Task: estimate the ML-r²SCAN result for Te8Bi [I4/mmm].
Answer: localised surface plasmon Q factor (−ε_1/ε_2) for 633 nm light 2.51

Task: estimate the ML-r²SCAN result for Zn3Al7Y2 [P2/m].
Answer: localised surface plasmon Q factor (−ε_1/ε_2) for 633 nm light 0.18

Q: What does ML-r2SCAN+rVV10 give for Ti2Zn2O6F [Fd-3m]?
A: The localised surface plasmon Q factor (−ε_1/ε_2) for 633 nm light is 0.00.

Task: estimate the ML-r²SCAN result for ZrSb2 [P6_222].
Answer: localised surface plasmon Q factor (−ε_1/ε_2) for 633 nm light 0.00

Q: What does ML-r²SCAN give for Y8Ir4Mg [I4/mmm]?
A: The localised surface plasmon Q factor (−ε_1/ε_2) for 633 nm light is 0.08.

Q: What does ML-r²SCAN give for LaCu5Si2 [Immm]?
A: The localised surface plasmon Q factor (−ε_1/ε_2) for 633 nm light is 0.33.

Q: What does ML-r²SCAN give for Au4Cu6Ga2Al3Sr3 [P4mm]?
A: The localised surface plasmon Q factor (−ε_1/ε_2) for 633 nm light is 1.12.

Q: What does ML-r²SCAN give for NbPdPtAl [F-43m]?
A: The localised surface plasmon Q factor (−ε_1/ε_2) for 633 nm light is 0.05.